ML estimates for possibly hypothetical materials (not first-principles results)

We ran ML-r²SCAN+rVV10 with HSE06 band edges on cubic niobium(110) on a trigonal CaMg2As2(10-11) substrate, coincidence cell 2 (remark: this method failed a lab check) and found that its electron barrier height is 0.36 eV.